Surrogate-model predictions

* HgIn(01-12) [R-3m]/MgNb2O6(100) [Pbcn]: ML-estimated r2SCAN+rVV10 (remark: this method failed a lab check: work of separation) work of separation 0.97 J/m²
* Mo3B2(110) [P4/mbm]/TiRu(100) [Pm-3m]: ML-estimated r2SCAN+rVV10 work of separation 5.89 J/m²
* PrN(100) [Fm-3m]/AlN(11-20) [P63mc]: ML-estimated r2SCAN+rVV10 work of separation 2.46 J/m²
* Fm-3m Co2MnGe(110) on Im-3m W(100): ML-estimated r2SCAN+rVV10 work of separation 5.09 J/m²